A fitted model's guesses for real and hypothetical materials (not calculations)

[ML-r²SCAN] Mg2ZrO4 [I4/mmm, no. 139], neutral oxygen vacancy (V(O)), O-rich: formation energy = 5.98 eV
[ML-r2SCAN+rVV10] FAsSO5 [P21/c]: hole mass = 3.8 m_e
[an ML model of a dielectric-dependent hybrid + spin-orbit coupling] NaNbxSb1−xO3 (x = 0.5)/YAlO3 on KTa0.5Nb0.5O3(001) (remark: this method failed a lab check): electron barrier from the first layer into the second = 2.57 eV
[ML-r2SCAN+rVV10] KI(100) (Fm-3m) grown on AgCuS(010) (Cmcm) (remark: this method failed a lab check): work of separation = 0.27 J/m²
[ML-r2SCAN+rVV10] amorphous Te74Sb18Sn8 (remark: a learned potential made the glass): density = 5.93 g/cm³
[ML-r2SCAN+rVV10] C3H4F3NO [P21/c], (001) surface, from the bulk band edges: ionization potential = 7.23 eV
[ML-r²SCAN] ScAlAs2 [P63mc]: shear modulus = 39.0 GPa
[ML-r²SCAN] Zr4CP2 [Pbam], (101) surface: work function = 3.53 eV
[ML-r2SCAN+rVV10 with HSE06 band edges] HfZrO4(001) (P-1) [baddeleyite (001)]/Ba4Ta2O9(0001) (P63/m) interface: valence offset (film less substrate) = -3.18 eV
[ML-r2SCAN+rVV10] Ca2Y2Sc2SnB2O13 [P1, no. 1]: electron effective mass = 1.36 m_e
[ML-r²SCAN] Mg12O29 [C2/m], neutral O vacancy, O-rich: formation energy = 0.00 eV
[ML-PBEsol + spin-orbit coupling] Mn2CdNi2Sb2As [I-42d, no. 122]: resistivity at 300 K = 30.1 μΩ cm
[ML-r²SCAN] V12NiIr10Pd [Immm]: formation energy = -0.51 eV/atom
[ML-r2SCAN+rVV10] Ge14H24Ta2O16Se2 [P-1]: electron effective mass = 3.2 m_e
[ML-r2SCAN+rVV10 with HSE06 band edges] Fm-3m BaSe(100) on P63mc CdS(10-10): valence offset (film less substrate) = 0.26 eV
[ML-r²SCAN] LaGa3O6 [Pna21, no. 33]: hole mass = 10.3 m_e
[ML-r2SCAN+rVV10 with HSE06 band edges] Zr(0001) bonded to CaF2(110): electron barrier = 2.75 eV
[ML-HSE] (001) Tl2HfSe3 surface [P21/m, no. 11], from the bulk band edges: ionization potential = 4.02 eV
[ML-r2SCAN+rVV10 with HSE06 band edges] monolayer Sb2Te3 on RuAl(110) (remark: this method failed a lab check): electron barrier = -0.14 eV
[ML-r2SCAN with HSE06 band edges] Mg2Cu/6H-SiC(0001) metal-semiconductor junction (remark: this method failed a lab check): electron barrier = 1.05 eV
[ML-r²SCAN] amorphous Si0.86Ta0.14O1.03N0.69 (remark: a learned potential made the glass): formation energy = -2.05 eV/atom
[ML-r²SCAN] amorphous SiO2-Ta2O5-MgO (molar ratio 45.2:19:35.7) (remark: a learned potential made the glass): static dielectric constant = 9.5
[ML-r2SCAN+rVV10] Cu3MnTe4 [P-43m]: bulk modulus = 33.8 GPa
[ML-r2SCAN+U] Bi2MnSnO6 [R3, no. 146]: formation energy = -1.65 eV/atom
[ML-r²SCAN] (001) Ag2Au5Mn3 surface [C2/c, no. 15]: adsorption energy of O by r2SCAN = 1.41 eV
[ML-r²SCAN] Hf5Si3/diamond(100) metal-semiconductor junction: interface energy = 3.62 J/m²
[ML-r²SCAN] Co2Ga [P21/m, no. 11]: bulk modulus = 172 GPa
[ML-GGA-PBEsol] Fe2MnAl [I4mm, no. 107]: resistivity at 300 K = 79 μΩ cm
[ML-r²SCAN] (110) NaBUO5 surface [C2/c, no. 15]: ionization potential = 6.50 eV
[ML-HSE06 + spin-orbit coupling] In0.5625Ga0.4375As0.5P0.5/GaSb on GaSb(001) (remark: this method failed a lab check): hole barrier from the first layer into the second = -0.50 eV
[ML-r2SCAN with hybrid band edges] interface between amorphous Zn0.9Zr0.1O1.1 and single-layer WSe2 (remark: a learned potential made the glass; this method failed a lab check): electron barrier = 0.01 eV
[ML-r²SCAN] La6Cu4B2Ir3Rh2 [Fddd, no. 70]: plasma frequency = 2.31 eV